According to ML-DFT-HSE06, CaTaTeO6 (P-31c, no. 163) has a predicted band gap in the presence of spin-orbit coupling of 0.16 eV.

At the ML-DFT-r2SCAN level, RbScF4 (Ima2, no. 46) shows a predicted dE_g/d ln V of -1.49 eV.

According to ML-DFT-r2SCAN, NaNiVO4 (Imma, no. 74) has a highest phonon frequency ω_max of 910 cm-1.

At the ML-DFT-r2SCAN level, TaNb5Fe2 (I4/mmm, no. 139) shows a ratio of absorption cross-section to particle volume for a small sphere suspended in water at wavelengths of 700 to 1350 nm of 3.11 μm²/μm³.